Estimated by a model fitted to DFT

the Ga(010)/CaCO3(10−14) interface was studied in ML-predicted r2SCAN+rVV10 (remark: this method failed a lab check: a work of adhesion's change between two substrates), where its work of separation equals 0.48 J/m².
Within ML-predicted r2SCAN+rVV10, the Pb(111)/polar orthorhombic hafnia-type ZrO2(210) interface (remark: this method failed a lab check: a work of adhesion's change between two substrates) is found to have a work of separation of 0.6 J/m².
Within ML-predicted r2SCAN+rVV10, a film of Im-3m K(100) on Im-3m Li(110) is found to have a work of separation of 0.37 J/m².
Within ML-predicted r2SCAN+rVV10, a film of Fm-3m Pb(100) on Im-3m Mo(100) is found to have a work of separation of 2.7 J/m².
Within ML-predicted r2SCAN+rVV10, a film of I4/mcm SrS2(112) on Pm-3m CsBr(110) is found to have a work of separation of 0.76 J/m².
Within ML-predicted r2SCAN+rVV10, Pm-3m YbPd(110) on C2/m Lu2Si2O7(110) (remark: this method failed a lab check: work of separation) is found to have a work of separation of 1.26 J/m².
Within ML-predicted r2SCAN+rVV10, a film of Pm-3m YAg(110) on Pnma Cr3C(010) is found to have a work of separation of 3.53 J/m².
a film of R-3m KSmS2(0001) on I4/m Ga2Te5(100) was studied in ML-predicted r2SCAN+rVV10, where its work of separation equals 0.31 J/m².
a film of P2/c ScTaO4(110) on Fd-3m La2Sn2O7(100) was studied in ML-predicted r2SCAN+rVV10, where its work of separation equals 1.36 J/m².
Im-3m Ta(110) on Immm Rb2PtS2(001) was studied in ML-predicted r2SCAN+rVV10 (remark: this method failed a lab check: work of separation), where its work of separation equals 0.42 J/m².
Within ML-predicted r2SCAN+rVV10, a film of Pm-3m CsPbCl3(110) on P63/mmc MoS2(0001) is found to have a work of separation of 0.22 J/m².
a film of Fm-3m ThN(100) on I4/mmm Gd2BiO2(001) was studied in ML-predicted r2SCAN+rVV10, where its work of separation equals 1.97 J/m².
a film of Fm-3m CoSi2(111) on Pm-3m YbPd(110) was studied in ML-predicted r2SCAN+rVV10, where its work of separation equals 2.8 J/m².
Fd-3m Si(100) on I4/mmm Tb2O2Te(102) was studied in ML-predicted r2SCAN+rVV10, where its work of separation equals 1.55 J/m².
Within ML-predicted r2SCAN+rVV10, Pm-3n Nb3Sn(100) on Fm-3m BaSe(100) (remark: this method failed a lab check: work of separation) is found to have a work of separation of 1.02 J/m².
a film of Fm-3m Pt(111) on P4/mmm FePd(001) was studied in ML-predicted r2SCAN+rVV10, where its work of separation equals 5.08 J/m².
Within ML-predicted r2SCAN+rVV10, a film of P4/mmm MnPt(001) on Pm-3m AuZn(111) is found to have a work of separation of 3.1 J/m².
Within ML-predicted r2SCAN+rVV10, a film of P-62m Pd2Si(0001) on P-3m1 NiTe2(0001) is found to have a work of separation of 1.5 J/m².
a film of Pm-3m Cu3Au(111) on P4/nmm SnO(001) was studied in ML-predicted r2SCAN+rVV10 (remark: this method failed a lab check: work of separation), where its work of separation equals 1.22 J/m².
Within ML-predicted r2SCAN+rVV10, a film of P4/mmm Sr2Nb5O9(001) on P4/mmm SrNb4O6(001) is found to have a work of separation of 2.58 J/m².
Within ML-predicted r2SCAN+rVV10, a film of Pnma NiGe(001) on Pm-3n V3Ge(100) is found to have a work of separation of 3.41 J/m².
Within ML-predicted r2SCAN+rVV10, Pnma Ni2Si(001) on R-3 SbI3(10-11) (remark: this method failed a lab check: work of separation) is found to have a work of separation of 1.26 J/m².
Pm-3m TlBr(110) on P42/mnm Bi2MgO6(110) was studied in ML-predicted r2SCAN+rVV10, where its work of separation equals 0.78 J/m².
Within ML-predicted r2SCAN+rVV10, Fm-3m Co2MnSi(110) on Pnma SrSnO3(001) (remark: this method failed a lab check: work of separation) is found to have a work of separation of 2.05 J/m².